Estimated by a model fitted to DFT

Formula & Method & Remark & Result \\
\hline
film of TaIr3(110) on KLuS2(10-14) & ML-r²SCAN+rVV10 & this method failed a lab check: work of separation & interface separation energy 2.12 J/m2 \\
film of ZrB12(110) on Cs2ZrCl6(110) & ML-r²SCAN+rVV10 & this method failed a lab check: work of separation & interface separation energy 0.46 J/m2 \\
Na(110)/MoSi-terminated A15-structured Mo3Si(001) interface & ML-r²SCAN+rVV10 & this method has passed no lab check, and failed one on pairs that react & work of interfacial separation per unit area 1.52 J/m2 \\
film of ZnSnP2(101) on Ge(110) & ML-r²SCAN+rVV10 & - & interface separation energy 1.52 J/m2 \\
I41/amd YPO4(100) on P-3m1 PtS2(0001) & ML-r²SCAN+rVV10 & - & interface separation energy 0.38 J/m2 \\
film of AlB2-type YSi2(10-10) on Mo3B2(100) & ML-r²SCAN+rVV10 & - & interface separation energy 4.09 J/m2 \\
film of NdCd(100) on BaZrO3(100) & ML-r²SCAN+rVV10 & this method failed a lab check: work of separation & interface separation energy 1.68 J/m2 \\
P21/m ZrS3(001) on P-3m1 Pr2O3(01-11) & ML-r²SCAN+rVV10 & - & interface separation energy 0.74 J/m2 \\
film of Hf5Si3(10-11) on SrMg2N2(0001) & ML-r²SCAN+rVV10 & this method failed a lab check: work of separation & interface separation energy 2.11 J/m2 \\
Cmcm Fe3Al2Si4(001) on Cmcm NiB(010) & ML-r²SCAN+rVV10 & - & interface separation energy 3.7 J/m2 \\
film of SiO2(100) (I-42d) on Cu2SiS3(010) & ML-r²SCAN+rVV10 & - & interface separation energy 1.69 J/m2 \\
Cu(111)/C(001) (diamond type) interface & ML-r²SCAN+rVV10 & this method failed its lab check & work of interfacial separation per unit area 2.69 J/m2 \\